Task: estimate the ML-r2SCAN and r2SCAN+rVV10 result for rhombohedral YBiTe₃ [#148].
Answer: electronic dielectric constant 12.0

Q: What does ML-r2SCAN meta-GGA give for hexagonal Mn₃Ga₂Pd₉Au₂ [#191]?
A: The modulus of rigidity (G) is 52 GPa.

Q: What does ML-r2SCAN+rVV10 give for orthorhombic KRbAs₃ [#69]?
A: The conduction-band effective mass is 0.58 m_e.

Q: What does ML-HSE06 hybrid DFT give for Na2HgSiO4 [I-42m]?
A: The predicted band gap is 2.66 eV.

Q: What does an ML model of a learned potential give for amorphous Si56Sr38Ta6 oxynitride with 30% N?
A: The mass density is 3.82 g/cm3.

Q: What does ML-r2SCAN+rVV10 with HSE06 band edges give for a film of Ru(0001) on CaCO₃(101̄4) (calcite type)?
A: The Schottky barrier Φ_n is 3.59 eV.

Task: estimate the ML-r2SCAN+rVV10 result for Ca(001) on LaAlO3(10−10) (rhombohedral perovskite structure) (remark: this method failed a lab check).
Answer: work of separation 1.17 J m⁻²

Q: What does ML-r2SCAN meta-GGA give for non-crystalline Ni₇₇B₁₆Al₇ (remark: a learned potential made the glass)?
A: The formation energy E_f is -0.13 eV/atom.

Task: estimate the ML-r2SCAN meta-GGA result for Mo11N16 [R-3m].
Answer: formation energy per atom -0.48 eV/atom

Task: estimate the ML-HSE06 + SOC result for the interface of Ge with In₀.₃₇₅Ga₀.₆₂₅As, (110) orientation, at the in-plane lattice constant of GaAs (remark: this method failed a lab check).
Answer: VBO (first layer relative to the second layer) 0.37 eV

Task: estimate the ML-r2SCAN meta-GGA result for the rhombohedral Ga₃ScSn(011̄8) surface [#166].
Answer: work function Φ 4.16 eV

Task: estimate the ML-r2SCAN meta-GGA result for tetragonal Mg₅Ag₄Al [#123].
Answer: formation energy per atom -0.15 eV/atom